Predictions of a model fitted to DFT for known or invented materials

Task: estimate the ML-r2SCAN+U and HSE06 result for CrFrF$_4$ in #189.
Answer: highest infrared-active longitudinal optical mode frequency 631 cm-1

Task: estimate the ML-r2SCAN meta-GGA result for FrF in Fm-3m.
Answer: highest infrared-active longitudinal optical mode frequency 242 cm-1